Surrogate-model predictions

* LiGa (100) (Fd-3m)/TaRu (110) (P4/mmm): ML-r2SCAN+rVV10 ideal work of separation (W_sep) 3 J m⁻²
* Fm-3m Pt(110) on P-6m2 MoP(10-11): ML-r2SCAN+rVV10 ideal work of separation (W_sep) 4 J m⁻²
* ScGe (010) (Cmcm)/NaCl (110) (Fm-3m): ML-r2SCAN+rVV10 (remark: this method failed a lab check: work of separation) ideal work of separation (W_sep) 0.5 J m⁻²
* Ru₇B₃ (11-20) (P6₃mc)/TiTc (110) (Pm-3m): ML-r2SCAN+rVV10 ideal work of separation (W_sep) 5.3 J m⁻²
* MgMoN₂ (0001) (P6₃/mmc)/Li₂Te (110) (Fm-3m): ML-r2SCAN+rVV10 ideal work of separation (W_sep) 1 J m⁻²
* BeO (10-10) (P6₃mc)/RbAlF₄ (100) (P4/mbm): ML-r2SCAN+rVV10 ideal work of separation (W_sep) 0.7 J m⁻²
* P42/mnm MoO2(100) on Pnma NiGe(101): ML-r2SCAN+rVV10 ideal work of separation (W_sep) 1.1 J m⁻²
* Pm-3m MgAu(110) on Pm-3m SrZrO3(110): ML-r2SCAN+rVV10 (remark: this method failed a lab check: work of separation) ideal work of separation (W_sep) 1.4 J m⁻²
* MoSi₂ (110) (I4/mmm)/PdTe₂ (0001) (P-3m1): ML-r2SCAN+rVV10 ideal work of separation (W_sep) 1.4 J m⁻²
* Mo (110) on top of TiB (210): ML-r2SCAN+rVV10 (remark: this method has passed no lab check, and failed one on pairs that react) separation work 4.8 J m⁻²
* Pnnm CuSe2(010) on Fm-3m TiN(100): ML-r2SCAN+rVV10 ideal work of separation (W_sep) 1 J m⁻²
* Nb₃B₄ (001) (Immm)/Ta₃B₂ (100) (P4/mbm): ML-r2SCAN+rVV10 ideal work of separation (W_sep) 5.6 J m⁻²